These calculated values have been blurred a little, so none is exact

- baddeleyite-type HfO₂, Y_Hf-S_O associate: approximate HSE (remark: a level of S_O–Y_Hf may be missing) binding energy for neutral defects (isolated defects minus complex) 2.23 eV